ML estimates for materials that may not exist:

- Ca4SrZn3 [Pmm2]: ML-r2SCAN meta-GGA absorptance averaged over the solar spectrum in the opaque limit 26.5 %
- Ag2 Al1 Rh1 Se4 [No. 82]: ML-r²SCAN+rVV10 and r²SCAN absolute value of the hydrostatic piezoelectric charge coefficient 0.01 pC/N
- ordered Ni3Ga0.5In0.5 [No. 148]: ML-r2SCAN meta-GGA visible light transmission (VLT) through a 10 nm film 27.9 %
- Fm-3m TiN(100) on P63mc MgTe(10-10): ML-r²SCAN+rVV10 interfacial dipole shift -1.68 eV
- Sr3Mn2ZrO9 [P63/mmc]: ML-r²SCAN+U basal-plane hole effective mass 1.72 mₑ
- BaW2O6(SeO3) [P21]: ML-r²SCANh estimated electronic band gap E_g with SOC included 4.30 eV
- ordered GeTe0.25Se0.75 [No. 160], Pd_{Se} center: ML-r²SCAN+rVV10 with HSE06 band edges (remark: further charges may be stable) (1+/0) donor level below the conduction band 0.42 eV
- Cu1 Ga6 Pd2 [No. 164]: ML-r2SCAN meta-GGA volume-normalised absorption cross-section of a small spherical particle in water over 400–700 nm 15.0 μm²/μm³
- Dy6Al3ZnSn8 [Amm2]: ML-r²SCAN+rVV10 average volume per atom 23.9 Å³ per atom
- Ba1 Ca2 Mg1 Se4 [No. 10], temp. 300 K: ML-r²SCAN+rVV10 thermal diffusivity of the lattice 1.18 mm²/s
- Ac2 I2 Si1 [No. 164]: ML-r²SCAN + SOC spin-splitting parameter α of the valence band 0.0000 eV Å
- Ba1 Co1 Li1 Te3 [No. 11]: ML-r²SCAN+rVV10 Debye sound velocity v_D 1.93 km s⁻¹
- Al7 Gd8 Mo1 O24 [No. 2]: ML-r2SCAN meta-GGA Young's modulus of elasticity 284 GPa
- C1 La2 Pt1 [No. 187]: ML-r2SCAN meta-GGA theoretical density 8.80 g/cm^3
- Ca3 Pt1 Sn4 Tb2 [No. 115]: ML-r2SCAN meta-GGA ħω_p (max) 3.32 eV
- Ca1 Co2 Pt2 Sr1 Zn2 [No. 25]: ML-r2SCAN meta-GGA spectral width of the hyperbolic regime 0.000 eV
- interface of InAs with HgCdS (Hg content 12.5%), pseudomorphic on InP(001): ML-HSE06 + SOC estimated E_g(first layer) 0.339 eV
- CsK6Na6Th3S14 [C2/m]: ML-HSE06 hybrid DFT estimated smallest same-k valence-to-conduction gap with SOC 3.01 eV
- Al2 Mg1 N4 Si1 [No. 121], C_{N} center: ML-r²SCAN with HSE06 band edges (remark: further charges may be stable) (1+/0) donor level below the conduction band 3.69 eV
- As3 Ca3 Nb1 O1 [No. 62]: ML-r²SCAN shifted to the HSE06 gap birefringence Δn at 589 nm 0.92
- URuGaSb3 [I4/mmm]: ML-r²SCAN+rVV10 cohesive energy 4.36 eV atom⁻¹
- V5Te4 [C2/m], (20-1) surface: ML-r2SCAN meta-GGA scalar surface stress ½ Tr f (positive if tensile) 0.39 N/m
- Ca1 Ga2 Mo1 O6 [No. 15]: ML-r²SCAN+U saturation magnetization 0.007 T
- cadmium titanium oxide (CdTiO3) [No. 154], temp. 300 K: ML-r2SCAN meta-GGA median phonon lifetime (heat-carrying modes) 11.1 ps
- cubic CsH(110)/wurtz-stannite Cu2CdSiS4(110) junction: ML-r²SCAN+rVV10 interfacial dipole shift -2.05 eV
- Zn2Ge2As3P [C2]: ML-r2SCAN meta-GGA sum of IR intensities 1367 km/mol
- As3 Ca2 Ni2 Rh2 Sn1 [No. 115]: ML-r2SCAN meta-GGA imaginary dielectric function ε_2 (interband only) at 0.5 eV 65
- Nb3 S15 Sc5 [No. 30]: ML-HSE06 hybrid DFT estimated electronic band gap E_g with SOC included 1.24 eV
- Zr6TiPd [I4/mmm]: ML-r2SCAN meta-GGA estimated electronic band gap E_g with SOC included 0.00 eV
- In4Ga3Hg [Pc]: ML-r2SCAN meta-GGA minimum plasma frequency 5.70 eV
- MgGe [P213], neutral Mg vacancy, Mg-rich: ML-r2SCAN meta-GGA energy of formation with atoms fixed at their unrelaxed positions 1.47 eV
- Al3 Ga1 Ra4 Se10 [No. 74]: ML-r2SCAN meta-GGA cohesive energy 4.10 eV atom⁻¹